## Ti (space group P63/mmc), dilute Hf solute
ML-r2SCAN meta-GGA results
solution enthalpy referenced to the pure solute element: 0.19 eV